Estimated by a model fitted to DFT

estimated HSE06 gives Al on Hf's site next to interstitial Na in HfO2 (Pca21) a pair binding energy (positive = bound) for neutral pair from neutral constituents of 5.58 eV.
estimated HSE06 gives a F dopant on a N site paired with an Ag dopant on a Ga site in GaN (gallium nitride) a pair binding energy (positive = bound) for E_F at the VBM of 0.82 eV.